Estimates, from a fitted model

# ML-estimated bandgap [eV]; ML-estimated melting point [K]
SnTe0.9996I0.0004, 0.22 1085
Sr2Mg0.2Zn0.8O2Cl2, 4.20 1358
TlAlAs2S6, 2.17 760
ZnAg14P2Se13, 1.35 950
P2/c BaW0.57Mo0.43O4, 3.95 1620
NaAlS2, 4.34 1269
Sr0.3Ba0.7In2As2, 0.36 1287
Ba0.59Ca2.41V2O8, 3.46 1787
LiSc(SeO3)2, 5.52 1087
CsEuSe2, 1.59 1406
Ba2I2O6F, 4.03 1142
SrHf0.89Ti0.11O3, 4.75 2757
S0.98O0.02, 2.74 337
Sr2Gd2Te3O10, 3.59 1492
Cs2ZnGe2Te6, 1.00 837
ErSI, 3.55 1699